compound & method & remark & formation energy [eV/atom] \\
\hline
amorphous S-Se-As (30 at.% Se and 13 at.% As, balance S) & ML-r2SCAN+rVV10 & a learned potential made the glass & 0.07 \\